Machine-learning estimates, not calculations

* Pm-3m CuAu3(110) on I4/mmm CaO2(001): ML-r²SCAN+rVV10 (remark: this method failed a lab check: work of separation) W_sep 0.94 J m⁻²
* I-43d Y2C3(100) on Fm-3m Co2FeGa(100): ML-r²SCAN+rVV10 W_sep 2.82 J m⁻²
* P63/mmc Mg(0001) on C2/c CaGa4O7(100): ML-r²SCAN+rVV10 (remark: this method failed a lab check: work of separation) W_sep 1.83 J m⁻²
* BiInO3(100)/LaOBr(001) interface: ML-r²SCAN+rVV10 W_sep 0.37 J m⁻²
* I41md NbAs(001) on P63/mmc Ti2GaC(0001): ML-r²SCAN+rVV10 W_sep 4.21 J m⁻²
* ZrC(100)/Pd3S(001) interface: ML-r²SCAN+rVV10 W_sep 2.47 J m⁻²
* PtGe(001)/Li2CN2(100) interface: ML-r²SCAN+rVV10 (remark: this method failed a lab check: work of separation) W_sep 0.66 J m⁻²
* SrNb4O6(001)/AlInP2(001) [zincblende (100)] interface: ML-r²SCAN+rVV10 (remark: this method failed a lab check: work of separation) W_sep 1.32 J m⁻²
* NbAu2(10-10)/PtSn2(110) interface: ML-r²SCAN+rVV10 W_sep 2.85 J m⁻²
* TaIr3(111)/NbIr3(110) interface: ML-r²SCAN+rVV10 W_sep 5.19 J m⁻²
* P42/mnm V8N(100) on P63/mmc Hf2S(0001): ML-r²SCAN+rVV10 W_sep 4.44 J m⁻²
* TaN(10-10) (P-6m2)/YCu5(10-10) interface: ML-r²SCAN+rVV10 W_sep 2.58 J m⁻²
* Pnma Pt2Ge3(001) on P-3m1 Pr2O2Se(0001): ML-r²SCAN+rVV10 (remark: this method failed a lab check: work of separation) W_sep 1.05 J m⁻²
* Cu2GeTe3(010)/MgCu2(111) interface: ML-r²SCAN+rVV10 W_sep 1.35 J m⁻²
* Ni3Ge(100)/Cr(100) interface: ML-r²SCAN+rVV10 W_sep 4.52 J m⁻²
* P63/mmc Ti2AlC(0001) on P6/mmm TaB2(10-12): ML-r²SCAN+rVV10 W_sep 4.28 J m⁻²
* Tl(0001) bonded to LaPO4(010): ML-r²SCAN+rVV10 (remark: this method failed a lab check: a work of adhesion's change between two substrates) W_sep 0.39 J m⁻²
* Nb3Al2C(110)/CaMgC2O6(21-34) interface: ML-r²SCAN+rVV10 (remark: this method failed a lab check: work of separation) W_sep 1.05 J m⁻²
* PtAl(110)/Co2FeAl(110) interface: ML-r²SCAN+rVV10 W_sep 3.48 J m⁻²
* Cmcm ZrSi2(001) on P4/mmm FePt(001): ML-r²SCAN+rVV10 W_sep 4.32 J m⁻²
* Cd(0001) on Sn-ended CaSnO3(010) (orthorhombic perovskite structure): ML-r²SCAN+rVV10 (remark: this method failed a lab check: a work of adhesion's change between two substrates) W_sep 1 J m⁻²
* V2GaC(0001)/Y2BiO2(103) interface: ML-r²SCAN+rVV10 W_sep 2.55 J m⁻²
* BaS(100)/BaMg2As2(10-11) interface: ML-r²SCAN+rVV10 W_sep 0.77 J m⁻²
* Si2CN4(100)/Tl2PtCl6(100) interface: ML-r²SCAN+rVV10 W_sep 0.38 J m⁻²
* ThTe(110)/TlBiS2(10-11) interface: ML-r²SCAN+rVV10 (remark: this method failed a lab check: work of separation) W_sep 1.31 J m⁻²
* Ir(001) bonded to B-terminated Ta2B(001): ML-r²SCAN+rVV10 (remark: this method has passed no lab check, and failed one on pairs that react) W_sep 5.96 J m⁻²
* Cu(001) bonded to W2C(101): ML-r²SCAN+rVV10 (remark: this method has passed no lab check, and failed one on pairs that react) W_sep 3.43 J m⁻²
* hexagonal C(0001)/Mo2N(001) interface: ML-r²SCAN+rVV10 W_sep 0.78 J m⁻²
* TiAl(101) bonded to NiGe(011): ML-r²SCAN+rVV10 (remark: this method has passed no lab check, and failed one on pairs that react) W_sep 2.61 J m⁻²
* ThN(100)/Ti3Se4(10-10) interface: ML-r²SCAN+rVV10 W_sep 1.62 J m⁻²
* YAg(110)/Na(110) interface: ML-r²SCAN+rVV10 W_sep 0.93 J m⁻²
* MgAg(100)/NbSe2(0001) interface: ML-r²SCAN+rVV10 W_sep 1.67 J m⁻²